Machine-learning estimates for known or invented materials:

ML-r2SCAN run on hexagonal ThBaN₂ (P6₃/mmc) finished: spin-orbit-corrected formation energy per atom = -1.44 eV/atom
ML-r2SCAN+rVV10 with HSE06 band edges run on strontium fluoride (111)/t-HfO₂(001) interface, coincidence cell 4 finished: conduction-band edge of the film above that of the substrate = 0.84 eV
ML-r2SCAN+rVV10 run on Ag2MgSnTe4 (I-42m), (001) surface finished: direction-averaged surface stress (tensile positive) = 0.13 N/m
ML-r2SCAN run on orthorhombic Al₃Na₂O₄F₃ (P2₁2₁2₁) finished: F_vib(1000 K) = -193 meV per atom
ML-r2SCAN+rVV10 run on Mg8Cd16Zn7CrO32 (C2) finished: maximum on-site magnetic moment = 2.70 μ_B
ML-r2SCAN run on orthorhombic CoTi₁₆C₈S₇ (Amm2) finished: maximum on-site magnetic moment = 1.58 μ_B
ML-r2SCAN+rVV10 run on V₃Sb(100) on a titanium dioxide (100) (P4₂/mnm) substrate finished: shortest nearest-neighbor distance across the interface = 1.83 Å
ML-r2SCAN+rVV10 run on CuAu(101) on WSi2(101) (molybdenum disilicide structure) (remark: this method failed a lab check) finished: W_adh (upper limit 2 × metal surface energy) = 2.82 J/m^2
ML-r2SCAN run on orthorhombic AlSc₃Au₁₂ (Cmmm) finished: product of resistivity and electron mean free path along the least favourable axis = 19.7 ×10⁻¹⁶ Ω m²
ML-r2SCAN+rVV10 run on Ho7RhI12 (R-3) finished: κ_min = 0.284 W m-1 K-1
ML-r2SCAN+SOC run on orthorhombic HfRbF₅ (Cmce) finished: valence-band spin splitting = 0.00 meV
ML-optB86b-vdW run on orthorhombic barium dihydride (BaH₂) (Pnma) finished: net magnetization = 0.000 μB/atom